Q: What does ML-r2SCAN+D3 give for amorphous GaAs4 (remark: a learned potential made the glass)?
A: The estimated band gap excluding tail states is 1.5 eV.

Q: What does ML-r2SCAN meta-GGA give for amorphous Y39.4Al3.9O40.3N16.4 (remark: a learned potential made the glass)?
A: The estimated electronic band gap taking tail states into account is 2.7 eV.

Q: What does ML-r2SCAN+D3 give for amorphous Ge-Se-Ga-S (32 at.% Se, 9 at.% Ga and 8 at.% S, balance Ge) (remark: a learned potential made the glass)?
A: The estimated band gap excluding tail states is 1.4 eV.

Task: estimate the ML-r2SCAN meta-GGA result for amorphous magnesium lanthanum silicon oxide (Mg0.6La0.21Si0.19O1.295) (remark: a learned potential made the glass).
Answer: estimated electronic band gap taking tail states into account 4.0 eV